Estimated by a model fitted to DFT

According to surrogate r²SCAN+rVV10, cubic ZrIr3(100) on top of tetragonal NbIr(100) has a work of separation of 5.57 J/m². At the surrogate r²SCAN+rVV10 level, trigonal Ti2O(0001) on top of hexagonal YGa2(10-11) shows a work of separation of 3.17 J/m². According to surrogate r²SCAN+rVV10, cubic HfW2(100) on top of cubic YRh2(110) has a work of separation of 4.88 J/m². At the surrogate r²SCAN+rVV10 level, C2/m TiO(20-1) on Fm-3m RbCl(100) (remark: this method failed a lab check: work of separation) shows a work of separation of 0.49 J/m².